Surrogate-model predictions

Within ML-estimated DFT-HSE06, a cadmium substitutional on aluminum adjacent to a beryllium substitutional on aluminum in alpha-Al2O3 (R-3c) is found to have a pair binding energy ((Be_Al–Cd_Al) (q = 0) from Be_Al (q = 0) + Cd_Al (q = 0), energy cost of separating the pair) of 0.72 eV.
Cu on Ga's site next to Na on Ga's site in wurtzite GaN (P63mc) was studied in estimated DFT-HSE06, where its pair binding energy ((Cu_Ga–Na_Ga) (q = -2) from Cu_Ga (q = -1) + Na_Ga (q = -1), energy cost of separating the pair) equals 0.16 eV.
Within ML-predicted DFT-HSE06, Sb on Mg's site next to Ti on Mg's site in MgO (Fm-3m) is found to have a pair binding energy ((Sb_Mg–Ti_Mg) (q = +2) from Sb_Mg (q = +1) + Ti_Mg (q = +1), energy cost of separating the pair) of -0.14 eV.
Within ML-predicted DFT-HSE06, chromium at an interstitial site adjacent to a rhenium substitutional on molybdenum in molybdenite (MoS2) (P6_3/mmc) is found to have a pair binding energy ((Re_Mo–Cr_i) (q = 0) from Re_Mo (q = 0) + Cr_i (q = 0), energy cost of separating the pair) of 0.45 eV.
A zirconium substitutional on gallium adjacent to a niobium substitutional on gallium in monoclinic Ga2O3 was studied in ML-predicted DFT-HSE06, where its pair binding energy ((Nb_Ga–Zr_Ga) (q = +1) from Nb_Ga (q = 0) + Zr_Ga (q = +1), energy cost of separating the pair) equals 0.15 eV.
Within ML-predicted DFT-HSE06, chromium at an interstitial site adjacent to a substitutional arsenic impurity in diamond cubic Si (Fd-3m) is found to have a pair binding energy ((As_Si–Cr_i) (q = +2) from As_Si (q = +1) + Cr_i (q = +1), energy cost of separating the pair) of -0.41 eV.
Ba on Hf's site next to interstitial Co in monoclinic HfO2 (P21/c) was studied in ML-estimated DFT-HSE06, where its pair binding energy (Fermi level at the conduction band minimum, energy cost of separating the pair) equals 0.15 eV.
Within estimated DFT-HSE06, a chlorine substitutional on oxygen adjacent to a carbon substitutional on oxygen in alpha-quartz GeO2 is found to have a pair binding energy (neutral defects, energy cost of separating the pair) of 2.36 eV.
Within ML-predicted DFT-HSE06, a substitutional zinc impurity adjacent to a substitutional scandium impurity in C (Fd-3m) is found to have a pair binding energy (Fermi level at the conduction band minimum, energy cost of separating the pair) of -1.39 eV.
Within ML-estimated DFT-HSE06, an arsenic substitutional on indium adjacent to an aluminum substitutional on indium in Ga1 In1 O4 Zn1 (P2/m) (ordered alloy) is found to have a pair binding energy (Fermi level at the conduction band minimum, energy cost of separating the pair) of 0.11 eV.
Within surrogate DFT-HSE06, Ga on O's site next to Mn on Ti's site in anatase TiO2 (I41/amd) is found to have a pair binding energy ((Ga_O–Mn_Ti) (q = +4) from Ga_O (q = +5) + Mn_Ti (q = -1), energy cost of separating the pair) of 1.24 eV.
A vanadium substitutional on silicon adjacent to a calcium substitutional on carbon in 4H-SiC was studied in ML-estimated DFT-HSE06, where its pair binding energy (neutral defects, energy cost of separating the pair) equals 1.83 eV.
Within estimated DFT-HSE06, F on O's site next to Ti on Y's site in cubic Y2O3 (Ia-3) is found to have a pair binding energy ((F_O–Ti_Y) (q = +1) from F_O (q = +1) + Ti_Y (q = 0), energy cost of separating the pair) of 0.31 eV.
A nitrogen substitutional on oxygen adjacent to a carbon substitutional on zirconium in Hf1 O4 Zr1 (Pc) (ordered alloy) was studied in ML-estimated DFT-HSE06, where its pair binding energy ((C_Zr–N_O) (q = -1) from C_Zr (q = 0) + N_O (q = -1), energy cost of separating the pair) equals 1.08 eV.
Within estimated DFT-HSE06, copper at an interstitial site adjacent to a hafnium substitutional on zirconium in monoclinic ZrO2 is found to have a pair binding energy (Fermi level at the conduction band minimum, energy cost of separating the pair) of 0.11 eV.
Within ML-DFT-HSE06, nitrogen at an interstitial site adjacent to a cadmium self-interstitial in sphalerite-type CdTe is found to have a pair binding energy (neutral defects, energy cost of separating the pair) of 1.94 eV.
Chromium at an interstitial site adjacent to an arsenic substitutional on germanium in zinc-blende SiGe (F-43m) (ordered alloy) was studied in ML-predicted DFT-HSE06, where its pair binding energy ((As_Ge–Cr_i) (q = +2) from As_Ge (q = +1) + Cr_i (q = +1), energy cost of separating the pair) equals -0.24 eV.
Within ML-predicted DFT-HSE06, interstitial Be next to interstitial Na in zinc-blende GaAs (F-43m) is found to have a pair binding energy (Fermi level at the valence band maximum, energy cost of separating the pair) of -0.55 eV.
A strontium substitutional on aluminum adjacent to aluminum on the arsenic site in zinc-blende AlAs was studied in ML-DFT-HSE06, where its pair binding energy (Fermi level at the valence band maximum, energy cost of separating the pair) equals 1.39 eV.
Within estimated DFT-HSE06, nitrogen at an interstitial site adjacent to a tin substitutional on boron in c-BAs is found to have a pair binding energy (Fermi level at the valence band maximum, energy cost of separating the pair) of -0.1 eV.
Within estimated DFT-HSE06, an iodine substitutional on nitrogen adjacent to a hafnium substitutional on silicon in β-Si3N4 (P6_3/m) is found to have a pair binding energy (neutral defects, energy cost of separating the pair) of 1.24 eV.
B on In's site next to Si on Ga's site in CuAu-I ordered InGaAs2 (P-4m2) (an ordered alloy) was studied in ML-predicted DFT-HSE06, where its pair binding energy (neutral defects, energy cost of separating the pair) equals -0.07 eV.
Hydrogen at an interstitial site adjacent to a substitutional beryllium impurity in diamond-cubic Ge (Fd-3m) was studied in ML-DFT-HSE06, where its pair binding energy (neutral defects, energy cost of separating the pair) equals 1.79 eV.
Chlorine at an interstitial site adjacent to a tin-site vacancy in cassiterite (SnO2) was studied in estimated DFT-HSE06, where its pair binding energy ((V_Sn–Cl_i) (q = +2) from V_Sn (q = 0) + Cl_i (q = +2), energy cost of separating the pair) equals 2.51 eV.
Within ML-estimated DFT-HSE06, a strontium substitutional on boron adjacent to a calcium substitutional on boron in hexagonal BN is found to have a pair binding energy (neutral defects, energy cost of separating the pair) of 2.35 eV.
A nitrogen substitutional on phosphorus adjacent to a silver substitutional on gallium in zinc-blende GaP was studied in ML-DFT-HSE06, where its pair binding energy ((Ag_Ga–N_P) (q = 0) from Ag_Ga (q = 0) + N_P (q = 0), energy cost of separating the pair) equals 0.49 eV.
A zirconium substitutional on silicon adjacent to an yttrium substitutional on silicon in sinoite (Si2N2O) was studied in ML-DFT-HSE06, where its pair binding energy ((Y_Si–Zr_Si) (q = +1) from Y_Si (q = +1) + Zr_Si (q = 0), energy cost of separating the pair) equals 0.63 eV.